Estimates, from a fitted model

# ML-estimated band gap [eV]; ML-estimated Debye temperature [kelvins]; ML-estimated static dielectric constant; ML-estimated volume per atom [Å³/atom]
Si₀.₇₄Ge₀.₂₆Ru, 0.23 453 47.5 13.18
CH6O0.1N0.9GeBr3, 2.7 171 5.4 16.13
In0.99Al0.01Ga3N4, 2.5 545 10.6 12.37
LiBiSe₂, 0.21 204 85 24.1
BaMgSnSe4, 2.1 190 10.2 30.6
Zr₀.₀₃MnP₀.₉₇Se₃, 2.3 194 9.8 23.7
Pr₃CrO₆Cl₃, 2.1 309 13.5 16.68
Fe₀.₂₅Bi₁.₇₅Se₃, 0.46 164 64 27.5
SnNF, 2.6 415 13.8 13.29
K2CuF2Br2, 2.2 198 5.9 22.6
Cs₂AgBi₀.₈₂Sb₀.₁₈Br₆ (space group Fm-3m), 2.1 137 13.1 36.1
Ba₅Ga₈Zn₄O₂₁, 4.1 365 11.2 14.34
Cu₃Bi₆S₁₀Br, 0.76 201 44.2 23.4
Cd₂Ga₀.₉₉Sb₀.₀₁AgO₄ (space group Pmn2₁), 1.7 241 9.9 14.71
ZnCr2In2H2O11, 2.4 363 8.8 12.48
SrZn4Se5, 2.5 247 10.9 24.0
Na₁.₉₈Tl₀.₀₂SiIn₂S₆, 3.3 227 8.6 24.7
GaFe₂P₃O₁₂, 2.8 533 8.7 11.89
La₅Ta₂O₁₂, 4.3 396 25.0 14.97
Li₃In₀.₉Ga₀.₁Se₃, 2.8 247 8.6 22.6
Tl₂S₀.₉Se₀.₁, 1.0 105 31.0 29.1
Ba1.8Hg0.2LaAlTe5, 1.5 168 15.9 35.3
Ru₀.₉₇Ir₀.₀₃S₂, 1.4 538 17.0 14.59
Sb₁.₃Cr₀.₇Te₃, 0.13 168 64 29.1
EuCu₂Ge₀.₉₅Sn₀.₀₅Se₄, 1.8 217 12.4 23.4
Pr₂LuTaO₇, 4.2 407 25.4 13.88
Cu2CdGe0.6Sn0.4Se4, 1.1 227 12.6 23.5
InSnTe (space group R-3m), 0.54 156 16.6 32.2
Ag₀.₃Li₁.₇In₂SiSe₆, 2.3 212 9.8 25.2
Sn₀.₆₇Ca₀.₃₃Se, 1.0 231 51 26.7
In₈Te₁₂.₇₁S₂.₂₉, 1.1 163 21.9 32.5
W₀.₄Nb₀.₆O₃, 3.1 357 38.2 14.73